Estimated by a model fitted to DFT

{"formula": "fcc Pt(111)/fluorite CaF₂(111) stack", "xc": "ML-estimated r2SCAN+rVV10", "remark": "this method failed a lab check: work of separation", "work of separation (WoS) [J m-2]": 0.5}
{"formula": "cubic TaN(100)/hcp Lu(0001) stack", "xc": "ML-estimated r2SCAN+rVV10", "work of separation (WoS) [J m-2]": 3.1}
{"formula": "hexagonal InN(101̄0)/cubic BaSnO₃(100) stack", "xc": "ML-estimated r2SCAN+rVV10", "work of separation (WoS) [J m-2]": 1.7}
{"formula": "Fd-3m YRh2(111) on R-3 MgTiO3(0001)", "xc": "ML-estimated r2SCAN+rVV10", "remark": "this method failed a lab check: work of separation", "work of separation (WoS) [J m-2]": 2.5}
{"formula": "orthorhombic NiSi(001)/tetragonal Pt₃Ge(211) stack", "xc": "ML-estimated r2SCAN+rVV10", "work of separation (WoS) [J m-2]": 3.7}
{"formula": "cubic HoTl(110)/CsCl-type TbZn(110) stack", "xc": "ML-estimated r2SCAN+rVV10", "work of separation (WoS) [J m-2]": 2.5}
{"formula": "tetragonal Mn₃Ga(001)/cubic CaO(100) stack", "xc": "ML-estimated r2SCAN+rVV10", "remark": "this method failed a lab check: work of separation", "work of separation (WoS) [J m-2]": 1}
{"formula": "trigonal PtSe₂(0001)/orthorhombic PtGe₂(010) stack", "xc": "ML-estimated r2SCAN+rVV10", "work of separation (WoS) [J m-2]": 0.6}
{"formula": "β-Mo₂N(100)/tetragonal WSi₂(001) stack", "xc": "ML-estimated r2SCAN+rVV10", "work of separation (WoS) [J m-2]": 3.4}
{"formula": "tetragonal PbTiO₃(100)/rhombohedral NaLuS₂(101̄4) stack", "xc": "ML-estimated r2SCAN+rVV10", "work of separation (WoS) [J m-2]": 1.6}
{"formula": "cubic BaMoO₃(100)/cubic AgCl(100) stack", "xc": "ML-estimated r2SCAN+rVV10", "remark": "this method failed a lab check: work of separation", "work of separation (WoS) [J m-2]": 1.2}
{"formula": "WB(110)/Cu(111) interface", "xc": "ML-estimated r2SCAN+rVV10", "remark": "this method has passed no lab check, and failed one on pairs that react", "interfacial cleavage energy [J m-2]": 3.4}